Estimates, from a fitted model

# ML-estimated electronic dielectric constant; ML-estimated melting temperature [kelvins]; ML-estimated atomic volume [Å³]; ML-estimated thermal conductivity κ [W/(m K)]; ML-estimated Young's modulus [GPa]
Pd$_{0.99}$Pb$_{0.01}$O$_{2}$ 13.2 1353 10.71 31 190
GeO$_{0.2}$Se$_{0.8}$ 11.4 773 23.0 1.1 41
cubic PtIn$_{2}$S$_{4}$ (Fd$\bar{3}$m) 7.6 1351 21.5 2.6 66
Ca3As2 7.3 1797 28.2 2.8 61
SnAg$_{2}$SrS$_{4}$ 6.1 1168 23.6 0.63 41
hexagonal Al$_{0.64}$In$_{0.13}$Ga$_{0.161}$B$_{0.069}$N (P6$_{3}$mc) 4.54 2077 10.93 7.7 270
PbAlK$_{2}$NF$_{6}$ 2.46 910 15.48 0.9 53
Te$_{0.7}$S$_{0.3}$ 15.6 633 30.0 1.4 36
Sr0.8Fe0.2O 3.93 1905 15.76 2.5 130
TlAlS$_{2}$ 6.0 1148 24.1 1.1 41
Ga$_{0.53}$In$_{0.47}$N 5.8 1861 13.17 41 200
Zn2Ge 17.8 789 17.98 21 90
LiNiF3 2.18 1261 10.00 4.3 110
BePdF4 2.27 856 12.81 3.8 50
Gd2Sn2S7 8.2 1392 21.7 1.0 80
KBr3 3.58 464 33.5 0.57 12
SrAl2CuS5 4.89 1354 21.2 1.1 69
LiCl$_{0.03}$F$_{0.97}$ 1.95 1084 8.62 8 110
CdCr$_{2}$Tb$_{2}$S$_{7}$ 7.6 1540 20.2 1.3 90
SbP 23.7 916 23.9 9 69
Sn$_{2}$As$_{2}$S$_{4}$Se 10.2 789 23.8 1.1 42
K2Zn2Pd3Se6 7.0 1032 24.6 1.2 34
Fe$_{2}$SrCl$_{6}$ 3.10 882 24.1 1.2 30
Sn$_{2}$Sb$_{2}$Se$_{4}$O 18.2 886 24.9 0.58 49